Estimates from a network trained on simulations

ML-DFT-HSE06 run on rhombohedral CoSF [R3̄], antisite F on the S sublattice (remark: further charges may be stable) finished: charge-state transition level (0/1−) referenced to the VBM = 1.7 eV
ML-DD-RSH-CAM run on triclinic C₁₀H₆N₂O₄ [P1̄], Te incorporated on the O sublattice (remark: further charges may be stable) finished: charge-state transition level (0/1−) referenced to the VBM = 3.2 eV
ML-r²SCAN+rVV10 with HSE06 band edges run on monoclinic zirconium titanium cobalt oxide (ZrTiCo₂O₆) [Cm], Cr incorporated on the Ti sublattice (remark: further charges may be stable) finished: charge-state transition level (0/1−) referenced to the VBM = 1.8 eV
ML-DD-RSH-CAM run on tetragonal ordered Hg₀.₇₅Zn₀.₂₅Te [I4̄2m], antisite Zn on the Te sublattice (remark: further charges may be stable) finished: charge-state transition level (0/1−) referenced to the VBM = 0.7 eV
ML-DFT-HSE06 run on chalcopyrite CuInTe₂, Mg incorporated on the In sublattice (remark: further charges may be stable) finished: charge-state transition level (0/1−) referenced to the VBM = 0.0 eV
ML-r²SCAN with HSE06 band edges run on triclinic aluminum vanadium oxide (AlVO₄) [P1̄], N incorporated on the O sublattice (remark: further charges may be stable) finished: charge-state transition level (0/1−) referenced to the VBM = 2.4 eV
ML-DFT-HSE06 run on cubic ordered In₀.₈₇₅Al₀.₁₂₅As [F4̄3m], Pd incorporated on the In sublattice (remark: further charges may be stable) finished: charge-state transition level (0/1−) referenced to the VBM = 0.4 eV
ML-r²SCAN with HSE06 band edges run on orthorhombic yttrium fluoride (YF₃) [Pnma], Zn incorporated on the Y sublattice (remark: further charges may be stable) finished: charge-state transition level (0/1−) referenced to the VBM = 2.8 eV
ML-r²SCAN+rVV10 with HSE06 band edges run on monoclinic Sb₂Se₃ [C2/m], Mg incorporated on the Sb sublattice (remark: further charges may be stable) finished: charge-state transition level (0/1−) referenced to the VBM = 0.0 eV
ML-r²SCAN with HSE06 band edges run on PtIn6Ge2O9 [Fm-3m], Mg on In's site (remark: further charges may be stable) finished: charge-state transition level (0/1−) referenced to the VBM = 0.7 eV
ML-DFT-HSE06 run on orthorhombic actinium indium oxide (AcInO₃) [Pna2₁], Zn incorporated on the In sublattice (remark: further charges may be stable) finished: charge-state transition level (0/1−) referenced to the VBM = 0.6 eV
ML-r²SCAN with HSE06 band edges run on cubic Zn₄P₆SN₁₂ [I4̄3m], antisite N on the Zn sublattice (remark: further charges may be stable) finished: charge-state transition level (0/1−) referenced to the VBM = 2.2 eV
ML-r²SCAN with HSE06 band edges run on Mg2SnSiP4 [I-4], V on Mg's site (remark: further charges may be stable) finished: charge-state transition level (0/1−) referenced to the VBM = 2.3 eV
ML-r²SCAN+rVV10 with HSE06 band edges run on triclinic Ba(AsF₆)₂ [P1], Ga incorporated on the As sublattice (remark: further charges may be stable) finished: charge-state transition level (0/1−) referenced to the VBM = 3.3 eV
ML-r²SCAN with HSE06 band edges run on rhombohedral InSCN [R3m], antisite N on the S sublattice (remark: further charges may be stable) finished: charge-state transition level (0/1−) referenced to the VBM = 0.7 eV
ML-r²SCAN+rVV10 with HSE06 band edges run on HgCdTeSe [R3m], Li on Hg's site (remark: further charges may be stable) finished: charge-state transition level (0/1−) referenced to the VBM = 0.0 eV
ML-DD-RSH-CAM run on orthorhombic lutetium tungsten oxide (Lu₂WO₆) [P2₁2₁2₁], interstitial H atom (remark: further charges may be stable) finished: charge-state transition level (0/1−) referenced to the VBM = 5.6 eV
ML-DFT-HSE06 run on orthorhombic Sc₂TeSe₂ [Immm], Zr incorporated on the Sc sublattice (remark: further charges may be stable) finished: charge-state transition level (0/1−) referenced to the VBM = 1.5 eV
ML-r²SCAN with HSE06 band edges run on rhombohedral silver yttrium selenide (AgYSe₂) [R3̄m], antisite Y on the Se sublattice (remark: further charges may be stable) finished: charge-state transition level (0/1−) referenced to the VBM = 1.6 eV
ML-r²SCAN with HSE06 band edges run on Ca3Al2N4 [C2/c], Mg on Al's site (remark: further charges may be stable) finished: charge-state transition level (0/1−) referenced to the VBM = 0.6 eV
ML-r²SCAN+rVV10 with HSE06 band edges run on SnPO3F [P21/c], Sc on Sn's site (remark: further charges may be stable) finished: charge-state transition level (0/1−) referenced to the VBM = 3.6 eV
ML-r²SCAN with HSE06 band edges run on CaAl2O4 [P21/c], Ga on Ca's site (remark: further charges may be stable) finished: charge-state transition level (0/1−) referenced to the VBM = 4.4 eV
ML-r²SCAN+rVV10 with HSE06 band edges run on Sc2Te3 [R-3m], O on Te's site (remark: further charges may be stable) finished: charge-state transition level (0/1−) referenced to the VBM = 1.2 eV
ML-DFT-HSE06 run on tetragonal ordered Ba₀.₈₇₅Sr₀.₁₂₅P₃ [P4̄2₁m], I incorporated on the P sublattice (remark: further charges may be stable) finished: charge-state transition level (0/1−) referenced to the VBM = 1.7 eV
ML-DFT-HSE06 run on monoclinic K₂Mg₆Si₄O₁₅ [P2/c], vacant Mg site (remark: further charges may be stable) finished: charge-state transition level (0/1−) referenced to the VBM = 1.0 eV
ML-r²SCAN with HSE06 band edges run on Mg2Si2As3P [C2], V on Si's site (remark: further charges may be stable) finished: charge-state transition level (0/1−) referenced to the VBM = 1.1 eV
ML-DFT-HSE06 run on CaAs2O6 [P-31m], Si on As's site (remark: further charges may be stable) finished: charge-state transition level (0/1−) referenced to the VBM = 1.2 eV
ML-DD-RSH-CAM run on orthorhombic MgSeO₄ [Pnma], Li incorporated on the Mg sublattice (remark: further charges may be stable) finished: charge-state transition level (0/1−) referenced to the VBM = 2.8 eV
ML-DFT-HSE06 run on triclinic NaAu(IO₃)₄ [P1], interstitial H atom (remark: further charges may be stable) finished: charge-state transition level (0/1−) referenced to the VBM = 3.0 eV
ML-DD-RSH-CAM run on CaSb2O6 [P-31m], interstitial H (remark: further charges may be stable) finished: charge-state transition level (0/1−) referenced to the VBM = 6.4 eV
ML-DFT-HSE06 run on orthorhombic rubidium silver niobium sulfide (Rb₂AgNbS₄) [Fddd], N incorporated on the S sublattice (remark: further charges may be stable) finished: charge-state transition level (0/1−) referenced to the VBM = 1.1 eV
ML-r²SCAN with HSE06 band edges run on cubic Mg-Ti-Co-Al compound MgTiCoAl [F4̄3m], La incorporated on the Al sublattice (remark: further charges may be stable) finished: charge-state transition level (0/1−) referenced to the VBM = 1.2 eV